formula	space group	theory	bulk modulus B_0 [GPa]
Ag4Bi4O13	P2/c	ML-r2SCAN meta-GGA	90
Bi3ZnScSe7	P63	ML-r²SCAN+rVV10	38.9
Sr20Si11	Amm2	ML-r2SCAN meta-GGA	32.4
SrYNi3	P3m1	ML-r²SCAN+rVV10	53
TiPdF6	R-3	ML-r2SCAN meta-GGA	19.8
La2Zn4AlSi3	P-4m2	ML-r2SCAN meta-GGA	87
MgZn7Ca8O16	P21	ML-r²SCAN+U	120
SrSb2	P-3m1	ML-r²SCAN+D4	34.4
Y3In6Ni2Pd4	Pmmn	ML-r2SCAN meta-GGA	101
CdMnO2	I-42d	ML-r²SCAN+U	113
Sn6Ge7Te10S3	R3	ML-r²SCAN+rVV10	32.2
MgIn14SnO24	C2	ML-r2SCAN meta-GGA	163